# Predictions of a model fitted to DFT for real and hypothetical materials

When LiK2GdNb2O8 (P-3m1, no. 164) is calculated with ML-r²SCAN, the effective mass of holes is 4.9 mₑ. When As4SnSe7 (R-3m, no. 166) is calculated with ML-r²SCAN+rVV10, the effective mass of holes is 0.35 mₑ. We ran ML-r²SCAN+rVV10 on C5H8I3MnNO (P21/c) and found that its effective mass of holes is 6.1 mₑ. When Rb2AgGaF6 (Fm-3m, no. 225) is calculated with ML-r²SCAN, the effective mass of holes is 3.03 mₑ. When K2RaCeO4 (P2/m, no. 10) is calculated with ML-r²SCAN, the effective mass of holes is 2.32 mₑ. We ran ML-r²SCAN+rVV10 on Rb3BaHoMgS5 (Cm, no. 8) and found that its effective mass of holes is 1.71 mₑ. We ran ML-r²SCAN on Mn2GeS4 (Pnma, no. 62) and found that its effective mass of holes is 1.23 mₑ. When titanite-type CaAlTaO5 is calculated with ML-r²SCAN+rVV10, the effective mass of holes is 2.64 mₑ. When HfV2GeP2O11 (Pc, no. 7) is calculated with ML-r²SCAN+U, the effective mass of holes is 25.3 mₑ. We ran ML-r²SCAN on C12H12CoO6 (R32) and found that its effective mass of holes is 19.5 mₑ. When C4H5ON2Br (P-1, no. 2) is calculated with ML-r²SCAN+rVV10, the effective mass of holes is 5.2 mₑ. When Bi6H13C6SN3 (P-1, no. 2) is calculated with ML-r²SCAN+rVV10, the effective mass of holes is 1.11 mₑ.